Formula	Symmetry	Method	Remark	Result
K0.5Ag0.5NbO3/KTa0.25Sb0.75O3 on SrTi0.75Ge0.25O3(001)	-	an ML model of a dielectric-dependent hybrid+SOC	this method failed a lab check	Ev(K0.5Ag0.5NbO3) - Ev(KTa0.25Sb0.75O3) 1.09 eV
RbLaSi3As2S6	No. 2	ML-r2SCAN+rVV10	without LO-TO splitting	top zone-centre optical mode 589 1/cm